These calculated values have been blurred a little, so none is exact

With approximate r2SCAN, we obtain for Zr migration by the vacancy mechanism in Al2O3 (C2/m) (θ-phase, on Al's site, paired with a vacancy of Al, charge -2) a migration barrier (along [0 1 0]) of 2.8 eV.

With approximate r2SCAN, we obtain for Mg_int in charge state +2 in Si (diamond-cubic) a migration barrier (in all three dimensions) of 0.92 eV.

Calculations on interstitial Sn diffusion in BN (P63/mmc) (hexagonal, charge 0, unpaired electrons: 2) with approximate r2SCAN yield a rate-limiting migration barrier (within the (0 0 1) plane) of 0.14 eV.

Calculations on Ar(i) in the 0 charge state in HfO2 (monoclinic) with approximate r2SCAN yield an energy barrier for diffusion (excluding formation) (within the (1 0 0) plane) of 2.39 eV.

With approximate r2SCAN, we obtain for N hopping via vacancies in Ge (Fd-3m) (diamond-cubic, on Ge's site, paired with a vacancy of Ge, charge -1) (remark: At the lowest form or the saddle a carrier is only weakly bound, and spreads over much of the supercell) an energy barrier for diffusion (excluding formation) (in all three dimensions) of 2.44 eV.

Calculations on S on interstitial sites in the +2 charge state in Ga2O3 (C2/m) (β-phase) with approximate r2SCAN yield a migration barrier (along [0 1 0]) of 0.75 eV.

Calculations on P on interstitial sites with charge -1 in AlN (wurtzite) with approximate r2SCAN yield a migration barrier (in all three dimensions) of 1.63 eV.

Calculations on Pt migration by the interstitial mechanism in Sc2O3 (Ia-3) (bixbyite, charge 0) with approximate HSE06 yield a rate-limiting migration barrier (in all three dimensions) of 1.59 eV.